# Properties predicted by machine learning for real and hypothetical materials (not simulated directly)

When monoclinic Ba2Ti4O9Br2 (space group C2/m, #12) is calculated with ML-HSE06 hybrid DFT, the ε_∞ is 4.39. We ran ML-HSE06 hybrid DFT on orthorhombic CdAl2SiN4 (space group Pmn2_1, #31) and found that its ε_∞ is 4.58. We ran ML-r²SCAN+U and HSE06 on rhombohedral zinc nickel aluminum oxide ZnNiAl4O8 (space group R3m, #160) and found that its ε_∞ is 3.22. When monoclinic Y3W2AsO12 (space group Pc, #7) is calculated with ML-r2SCAN meta-GGA, the optical dielectric constant calculated with r2SCAN is 4.53. We ran ML-HSE06 hybrid DFT on tetragonal magnesium tin thorium phosphide Mg2SnThP4 (space group I-42m, #121) and found that its ε_∞ is 9.3. When monoclinic lanthanum calcium palladium oxide La2CaPdO6 (space group P2_1/c, #14) is calculated with ML-r2SCAN meta-GGA, the optical dielectric constant calculated with r2SCAN is 5.34. We ran ML-HSE06 hybrid DFT on orthorhombic BaAgSF (space group Pbca, #61) and found that its ε_∞ is 4.45. When Ca3ScCrO6 (space group R-3c) is calculated with ML-r²SCAN+U and HSE06, the ε_∞ is 3.87. When triclinic CaCu6HgW8O32 (space group P-1, #2) is calculated with ML-HSE06 hybrid DFT, the ε_∞ is 4.26. When monoclinic Sr2ZnAsN (space group P2, #3) is calculated with ML-r²SCAN and r²SCAN+rVV10, the ε_∞ is 7.59. When tetragonal SrLa4OP4 (space group I4/m, #87) is calculated with ML-HSE06 hybrid DFT, the ε_∞ is 9.7. When monoclinic zinc hafnium titanium nitride Zn2HfTiN4 (space group Pc, #7) is calculated with ML-HSE06, on the structure from r²SCAN, the ion-clamped dielectric constant from the HSE06 hybrid functional is 6.67.